Predictions of a model fitted to DFT for possibly hypothetical materials (not simulated directly).

formula & space group & method & remark & result \\
\hline
interface between GdB$_{6}$ and GaN(0001) & - & ML-r2SCAN with HSE06 band edges & this method failed a lab check; 4f levels left out & electron barrier 0.3 eV \\
Co$_{3}$IrGe$_{3}$Sb$_{6}$S$_{3}$ & R3, no. 146 & ML-r2SCAN+rVV10 & - & bulk modulus 108 GPa \\